Estimated by a model fitted to DFT

| Formula | Functional | Remark | Result |
|---|---|---|---|
| Zn(0001)/LaB6(111) interface | ML-r2SCAN+rVV10 | this method has passed no lab check, and failed one on pairs that react | interfacial cleavage energy 1.1 J/m² |
| cubic ZnS(111)A/Pd3P2S8(0001) junction | ML-r2SCAN+rVV10 | - | work of separation (WoS) 0.4 J/m² |